Estimates from a network trained on simulations for possibly hypothetical materials:

When ordered Cs₀.₇₅Na₀.₂₅H (I4/mmm) is calculated with ML-r²SCAN+rVV10, the effective mass of electrons is 0.6 m0.